ML-r2SCAN meta-GGA predicts that tetragonal SrLiS2 (space group P-42_1m) has a universal anisotropy index A^U of 0.31.
ML-r²SCAN+rVV10 predicts that C12H16S4Se2O6Pd (space group P-1) has a universal anisotropy index A^U of 3.7.
ML-r2SCAN meta-GGA gives cubic Li2RhSb (space group F-43m) a universal anisotropy index A^U of 2.56.
ML-r2SCAN meta-GGA gives trigonal Sr8Zn3In9Hg4 (space group P3m1) a universal anisotropy index A^U of 0.263.
ML-r2SCAN meta-GGA gives monoclinic Pb3BiO6 (space group P2_1/c) a universal anisotropy index A^U of 0.44.
ML-r²SCAN+U gives Mg2ScVO6 (space group P21/c) a universal anisotropy index A^U of 0.242.
ML-r2SCAN meta-GGA gives Ti4In3Ga (space group C2/m) a universal anisotropy index A^U of 0.50.
ML-r2SCAN meta-GGA predicts that tetragonal LaPtGa (space group P4/nmm) has a universal anisotropy index A^U of 1.99.
ML-r²SCAN+rVV10 gives WTa3Te4Se4 (space group P3m1) a universal anisotropy index A^U of 2.9.
ML-r²SCAN+rVV10 predicts that hexagonal V3AgTe4S2 (space group P-6m2) has a universal anisotropy index A^U of 2.80.
ML-r²SCAN+rVV10 predicts that Ca(AsF6)2 (space group P-1) has a universal anisotropy index A^U of 1.87.
ML-r2SCAN meta-GGA gives orthorhombic SrGa4 (space group Cmcm) a universal anisotropy index A^U of 0.49.
ML-r2SCAN meta-GGA predicts that hexagonal Ti6RhAg2 (space group P-62m) has a universal anisotropy index A^U of 0.36.
ML-r2SCAN meta-GGA gives tetragonal Zn3MgIn2 (space group P4/mmm) a universal anisotropy index A^U of 2.24.
ML-r2SCAN meta-GGA gives Co6IrIn2 (space group P-62m) a universal anisotropy index A^U of 0.93.
ML-r2SCAN meta-GGA gives monoclinic Li6Ta3As2Ir6 (space group Cm) a universal anisotropy index A^U of 0.50.